Neural-network predictions for possibly hypothetical materials

Q: What does ML-r2SCAN+U and HSE06 give for Ca3NiMnO6 (R-3c)?
A: The vibrational frequency with the highest IR intensity is 424 1/cm.